ML estimates for possibly hypothetical materials

At the ML-DFT-r2SCAN level, PtAgIO6 (P-31c, #163) shows a static dielectric constant κ of 9.6.
According to ML-r²SCAN+rVV10 on a learned potential's paths, Ga_i migration in GaInSb2 (P-4m2, #115) (ion charge: 3, path: the easiest) has an E_mig of 0.76 eV.
At the ML-DFT-r2SCAN level, a (100) slab of ReNb2Si (P42/n, #86) shows a work function φ of 4.35 eV.
At the ML-DFT-r2SCAN level, Ti10La8Si8O13 (P-1, #2) (remark: without LO-TO splitting) shows a highest Γ-point phonon frequency of 593 1/cm.
According to ML-DFT-HSE06, the Ru vacancy in RuAsP (Pmn21, #31) (remark: further charges may be stable) has a trap level E_t − E_v (0/−1) of 0.66 eV.
According to ML-DFT-r2SCAN, glassy B0.45Mo0.42Si0.13 (remark: a learned potential made the glass; the modulus is about 15% above a fully relaxed glass's) has an E of 255 GPa.
According to ML-DFT-r2SCAN, a (130) slab of TcGe2 (Cmcm, #63) has a DFT-r2SCAN adsorption energy of atomic oxygen of -0.05 eV.
At the ML-r²SCAN+rVV10 level, the interface between Ni(111) and NbSi2(0001) (remark: this method failed a lab check) shows an interfacial work of separation of 4.77 J/m².
At the ML-r²SCAN+rVV10 level, a Ba2NF(01-12) (R-3m)/CdF2(110) (Fm-3m) junction (remark: this method failed a lab check) shows an interfacial work of separation of 1.37 J/m².
At the ML-r²SCAN+rVV10 on a learned potential's paths level, Cl_i migration in SrCl2 (Pnma, #62) (ion charge: -1, path: the easiest) shows an E_mig of 0.02 eV.
According to ML-HSE06 with spin–orbit coupling, the interface of In0.0625Ga0.9375Sb with GaSb, coherently strained to (001)-oriented GaSb (remark: this method failed a lab check) has a valence-band offset (In0.0625Ga0.9375Sb minus GaSb) of 0.02 eV.
At the ML-DFT-r2SCAN level, SnKF3 (R3c, #161) shows an electronic contribution to the dielectric constant from r2SCAN of 2.53.
At the ML-r²SCAN+rVV10 level, amorphous Zn47In41Sn12 oxide (remark: a learned potential made the glass) shows an energy of formation from the elements of -1.68 eV/atom.
At the ML-DFT-r2SCAN level, glassy silicon lanthanum magnesium oxynitride (Si0.82La0.11Mg0.07O1.163N0.475) (remark: a learned potential made the glass) shows a form. energy of -2.39 eV/atom.
According to ML-r²SCAN+rVV10, the neutral Se vacancy in Sc2CaSe4 (P63mc, #186) (Se-rich regime) has a defect formation energy of 4.04 eV.
According to ML-DFT-r2SCAN, Sc3Ga4S8 (C2/m, #12) has a modulus of elasticity in shear of 26.1 GPa.
According to ML-DFT-r2SCAN, a (110) slab of Y2Zn (P4332, #212) has a specific surface energy of 1.15 J/m².
At the ML-DFT-r2SCAN level, Ti3MgN4 (Cmmm, #65) shows a ρ(300 K) of 24.9 μΩ·cm.
At the ML-DFT-r2SCAN level, the neutral As vacancy in famatinite-type Cu3AsSe4 (As-rich regime) shows a defect formation energy of 1.65 eV.
According to ML-DFT-r2SCAN, a (001) slab of Ga7Tb3As4 (C2/m, #12) has a work function φ of 4.35 eV.
At the ML-r²SCAN+U+rVV10 level, In2WSCl5 (I4mm) shows a hole effective mass m_p* of 2.26 m_e.
According to ML-DFT-r2SCAN, CSb7 (Fmmm, #69) has a ρ(300 K) of 42.5 μΩ·cm.
According to ML-DFT-r2SCAN, a-Mo0.88Zr0.12 (remark: a learned potential made the glass; the modulus is about 15% above a fully relaxed glass's) has an E of 143 GPa.
According to ML-r²SCAN+rVV10, glassy GeSiOx (Ge:Si = 57:43) (remark: a learned potential made the glass) has an energy of formation from the elements of -2.26 eV/atom.